ML estimates for materials that may not exist (not calculations).

When Ti$_{4}$C$_{3}$N [Pm-3m] is calculated with ML-r2SCAN meta-GGA, the bulk resistivity at room temperature is 15 μΩ·cm.
We ran ML-DFT (PBEsol) on CaScGe2Au7 [Iba2] and found that its bulk resistivity at room temperature is 33 μΩ·cm.
We ran ML-r2SCAN meta-GGA on Tb4Sc2Fe2Ni4Bi3 [Pmmm] and found that its bulk resistivity at room temperature is 87 μΩ·cm.
When Mn$_{4}$Ni$_{9}$Pd$_{3}$Au$_{8}$ [I4/m] is calculated with ML-r2SCAN meta-GGA, the bulk resistivity at room temperature is 10 μΩ·cm.
We ran ML-r2SCAN meta-GGA on MgRu$_{5}$ [C2/m] and found that its bulk resistivity at room temperature is 27 μΩ·cm.
When Li2NiGe [Ima2] is calculated with ML-r2SCAN meta-GGA, the bulk resistivity at room temperature is 21 μΩ·cm.
We ran ML-PBEsol with spin–orbit coupling on La$_{2}$Nb$_{4}$Cu$_{3}$As$_{4}$P$_{8}$ [Pmma] and found that its bulk resistivity at room temperature is 49 μΩ·cm.
When Cu$_{2}$Cd [P6$_{3}$/mmc] is calculated with ML-r2SCAN meta-GGA, the bulk resistivity at room temperature is 7 μΩ·cm.
We ran ML-r2SCAN meta-GGA on Nb4AlCl3 [P63/mmc, hexagonal] and found that its bulk resistivity at room temperature is 102 μΩ·cm.
When Ni$_{3}$Bi$_{2}$S$_{2}$ [R-3m] is calculated with ML-r2SCAN meta-GGA, the bulk resistivity at room temperature is 36 μΩ·cm.
We ran ML-r2SCAN meta-GGA on AcPd$_{2}$Si$_{2}$ [C2/c] and found that its bulk resistivity at room temperature is 40 μΩ·cm.
We ran ML-DFT (PBEsol) on AlZn$_{2}$InPN [P6$_{3}$/mmc] and found that its bulk resistivity at room temperature is 25 μΩ·cm.
When Hf9Ta7N24 [R3] is calculated with ML-PBEsol with spin–orbit coupling, the bulk resistivity at room temperature is 124 μΩ·cm.
When Ca$_{2}$Al$_{4}$Mo [P-3] is calculated with ML-r2SCAN meta-GGA, the bulk resistivity at room temperature is 59 μΩ·cm.
When Y2CuGaGe2 [Pmm2] is calculated with ML-r2SCAN meta-GGA, the bulk resistivity at room temperature is 32 μΩ·cm.
We ran ML-r2SCAN meta-GGA on ZrBe13 [Fm-3c] and found that its bulk resistivity at room temperature is 13 μΩ·cm.
We ran ML-r2SCAN meta-GGA on Ti$_{4}$TaC$_{4}$ [C2/m] and found that its bulk resistivity at room temperature is 21 μΩ·cm.
When Y$_{4}$ThSiTe$_{3}$As$_{2}$ [Cmmm] is calculated with ML-r2SCAN meta-GGA, the bulk resistivity at room temperature is 44 μΩ·cm.
We ran ML-r2SCAN meta-GGA on Y$_{4}$InSi [P2$_{1}$/m] and found that its bulk resistivity at room temperature is 151 μΩ·cm.
We ran ML-r2SCAN meta-GGA on BeNi$_{2}$Ag$_{2}$Pd$_{4}$Au$_{2}$ [C222] and found that its bulk resistivity at room temperature is 9 μΩ·cm.
When ZrSc$_{6}$Ta$_{2}$N$_{6}$ [R-3m] is calculated with ML-r2SCAN meta-GGA, the bulk resistivity at room temperature is 34 μΩ·cm.
When Ag$_{16}$Ge$_{9}$Ru$_{8}$ [Cm] is calculated with ML-r2SCAN meta-GGA, the bulk resistivity at room temperature is 51 μΩ·cm.
We ran ML-PBEsol with spin–orbit coupling on Zr$_{3}$Ti$_{3}$CoAs$_{2}$ [P-62m] and found that its bulk resistivity at room temperature is 78 μΩ·cm.
When Mn$_{5}$S$_{6}$O$_{4}$ [P4/nmm] is calculated with ML-DFT (PBEsol), the bulk resistivity at room temperature is 70 μΩ·cm.